Machine-learning estimates, not calculations

We ran estimated HSE06 on the B-on-Ge substitution as a nearest neighbour of Ca on the Ge sublattice in quartz-type GeO2 and found that its binding energy of the pair in charge state -3 is -0.96 eV.
We ran ML-predicted HSE06 on Lu on In's site next to a vacancy of P in zinc-blende InP and found that its binding energy evaluated at the conduction band's bottom is 0.23 eV.
When calcium replacing a hafnium atom paired with interstitial cobalt in monoclinic HfO2 is calculated with ML-estimated HSE06, the binding energy (positive if they attract) (Fermi level at mid-gap) is 1.37 eV.
When Ag substituting for Ga next to Ca at a Ga site in wurtzite GaN in P63mc is calculated with ML-predicted HSE06, the energy gain upon Ag_Ga(0) + Ca_Ga(0) → Ag_Ga–Ca_Ga(0) is 0.58 eV.